To the reader: each result here is what a machine-learned model estimates the named functional would give, not a calculation or measurement. Some random noise has been added.

Modelling the Sb(0001)-on-calcium hexaboride-structured YB6(111) interface carrying P at 12.1 atoms per nm² (remark: this method has passed no lab check, and failed one on pairs that react) with estimated r2SCAN+rVV10, one finds that the work of separation is about 0.5 J/m^2.
[estimated DFT (r2SCAN)] The interfacial work of separation for Ga(010) on TiO2(110) (rutile type) with 10.5 atoms of Al per square nanometre between them (remark: not checked against measurements) is 1.57 J/m^2.
When the Al(001)/ζ-Fe2N-structured Mo2C(110) interface after the addition of a sheet density of 4.2e14 Cl atoms per cm² (remark: this method has passed no lab check, and failed one on pairs that react) is treated with estimated r2SCAN+rVV10, the relaxed work of adhesion is 1.2 J/m^2.
For reference, the estimated DFT (r2SCAN) relaxed separation energy per unit area for an interface holding N at an areal density of 11.4 nm^-2 between NiAl(110) and rock salt-structured TiC(110) (remark: not checked against measurements) is 2.3 J/m^2.
Q: What is the estimated r2SCAN+rVV10 relaxed separation energy per unit area for Co(0001) bonded to sinoite-structured Si2N2O(110) with F at 10.6 atoms per nm² in between (remark: this method failed its lab check)? A: 1.2 J/m^2.
The estimated r2SCAN+rVV10 relaxed work of separation for an interface holding 3.0 Cl atoms per square nanometre between Pt(001) and rutile-structured IrO2(110) (remark: this method has passed no lab check, and failed one on pairs that react) is 1.7 J/m^2.
The table lists the estimated r2SCAN+rVV10 separation energy per unit area (after relaxation, impurity kept on the side that minimizes the energy) for TiN(001) on anti-CdI2-structured Ta2C(01-11) with 3.8 S atoms per square nanometre trapped beneath the film (remark: this method has passed no lab check, and failed one on pairs that react) as 0.88 J/m^2.
Modelling Ti-terminated aluminium diboride-structured TiB2(0001) covered first with 2.8 atoms/nm² of B and then with Cu(111) (remark: this method has passed no lab check, and failed one on pairs that react) with estimated r2SCAN+rVV10, one finds that the relaxed separation work (lower of the values for leaving the impurity on the film or on the substrate) is 4.24 J/m^2.
Checked the estimated r2SCAN+rVV10 relaxed adhesion energy (work per area to split the interface, minimized over which surface keeps the impurity) for the Mo(110)/orthorhombic perovskite-structured LaScO3(100) interface after the addition of 2.2e14 O atoms per square centimetre (remark: this method failed a lab check: a work of adhesion's change between two substrates) and got 2.3 J/m^2.
For the interface between Os(0001) and ZrO2(101) (tetragonal zirconia type) containing 11.0 atoms/nm² of S (remark: not checked against measurements), the relaxed adhesion energy (work per area to split the interface, minimized over which surface keeps the impurity) expected from estimated DFT (r2SCAN) is 0.0 J/m^2.
System: NiAl(110) on anti-rutile-structured Ti2N(110) with Cl at a coverage of 0.25 ML where the two meet (remark: this method has passed no lab check, and failed one on pairs that react); functional: estimated r2SCAN+rVV10; relaxed separation energy per unit area: about 0.3 J/m^2.
System: rock salt-structured LiF(110) coated with Cu(111), with 9.0e14 B atoms per square centimetre at the boundary (remark: this method failed a lab check: a work of adhesion's change between two substrates); functional: estimated r2SCAN+rVV10; relaxed work of separation (impurity left on the energetically preferred surface): 0.6 J/m^2.
For Tl(0001)/Ti-terminated 211 MAX-structured Ti2AlC(0001) with 5.5 atoms/nm² of C between film and substrate (remark: not checked against measurements), the interfacial work of separation (both surfaces relaxed, impurity retained by the one that binds it more strongly) at the estimated DFT (r2SCAN) level of theory is about 1.5 J/m^2.
Within the estimated r2SCAN+rVV10 approximation, the relaxed film-substrate work of separation for a film of Ir(111) on ruthenium diboride-structured OsB2(210) with 12.6 atoms/nm² of O at the interface (remark: this method has passed no lab check, and failed one on pairs that react) takes the value 0.85 J/m^2.
If estimated r2SCAN+rVV10 is used for a layer of Sb(0001) on a substrate of B-terminated aluminium diboride-structured ScB2(11-21) with 11.5 atoms of Mn per square nanometre sandwiched between them (remark: this method has passed no lab check, and failed one on pairs that react), the resulting interfacial work of separation (both surfaces relaxed, impurity retained by the one that binds it more strongly) is 2.31 J/m^2.
